Machine-learning estimates, not calculations

estimated DFT-HSE06 run on m-hafnium oxide, calcium–cobalt complex (Ca_Hf–Co_i) finished: binding energy of the complex ((Ca_Hf–Co_i) (q = +1) from Ca_Hf (q = -2) + Co_i (q = +3), positive = bound) = 2.08 eV